Estimates, from a fitted model

For each compound: ML-estimated shear modulus [GPa]; ML-estimated volume per atom [Å³]; ML-estimated Debye θ [kelvin]; ML-estimated bulk modulus B [GPa]
Sr3Hf2Tl8Se11 | 15.7 28.9 149 29
Na1 P15 | 16.1 21.7 319 24
Co1 Cr1 Tb1 | 33.2 17.02 248 90
Ag1 B1 Ba1 S3 | 18.5 22.1 225 39
C1 Cr2 Ti1 | 120 11.07 641 210
B4 Gd3 Na3 O12 | 35.6 12.18 398 80
Ga3 Ni2 Ta1 | 73 13.75 348 170
B4 La1 Mo1 | 152 11.54 662 200
Ga1 Na1 O8 Si3 | 32.1 12.93 479 59
Zn$_{0.74}$Fe$_{0.1764}$Co$_{0.0036}$Mg$_{0.08}$Ga$_{2}$O$_{4}$ | 76 10.57 543 200
Li$_{0.84}$Na$_{1.16}$Se (Fm$\bar{3}$m) | 19.3 21.6 316 30
Mn5Si0.46As0.54B2 | 106 10.51 542 150
Zn$_{0.74}$Ca$_{0.1656}$Sr$_{0.0144}$Mg$_{0.08}$Ga$_{1.99}$O$_{4}$ | 69 10.76 512 180
Dy$_{2}$O$_{2.1}$S$_{0.9}$ | 72 16.20 393 130
H2 Mg2 O5 Si1 | 44.0 9.93 600 70
O4 Si1 Ti1 | 89 10.76 727 170